Approximate values from a learned model for real and hypothetical materials (not simulated directly):

When an orthorhombic CoLi2F4(011) slab (Imma) (from the bulk band edges) is calculated with ML-HSE, the ionization potential is 6.36 eV.
When the (110) face of orthorhombic SrLaGaO4 (strontium lanthanum gallate) (Cmcm) (from the bulk band edges) is calculated with ML-r²SCAN, the ionization potential is 4.80 eV.
We ran ML-HSE on the (110) face of orthorhombic CaSiN2 (calcium silicon nitride) (Pna21) (from the bulk band edges) and found that its ionization potential is 4.13 eV.
When a monoclinic Ti9Zr3Se3SO28(001) slab (P21/m) (from the bulk band edges) is calculated with ML-HSE, the ionization potential is 6.75 eV.